In8Al4SbAs11 (space group Pnma, No. 62)
functional: ML-HSE06
estimated energy band gap: 1.0 eV

ZrAuIn (space group F-43m, No. 216)
functional: ML-G0W0 with spin-orbit coupling
estimated energy band gap: 0.5 eV